Surrogate-model predictions

crystal; theory; remark; work of separation [J/m²]
Pm-3m LaPb3 (110) on an I4/mcm W5Si3 (110) substrate; ML-predicted r2SCAN+rVV10; -; 2.4
Fm-3m Co2FeAl (111) on a P213 PtAl (111) substrate; ML-predicted r2SCAN+rVV10; -; 4.7
I4/mmm NbGa3 (101) on a Fd-3m SrPd2 (100) substrate; ML-predicted r2SCAN+rVV10; -; 2.7
P21/c Bi2O3 (010) on a P63mc GaN (11-20) substrate; ML-predicted r2SCAN+rVV10; -; 0.8
P-62m Pd2Si (0001) on a Fddd TiSi2 (001) substrate; ML-predicted r2SCAN+rVV10; -; 3.2
R-3m Pt3Te4 (0001) on a Pn-3m Cu2O (111) substrate; ML-predicted r2SCAN+rVV10; this method failed a lab check: work of separation; 0.9
I4/mmm SrGa4(103) on Pmc21 InGaN2(010) [wurtzite (10-10)]; ML-predicted r2SCAN+rVV10; this method failed a lab check: work of separation; 1.7
I4/mcm Fe2B (101) on a P-6m2 NbN (10-11) substrate; ML-predicted r2SCAN+rVV10; -; 3.9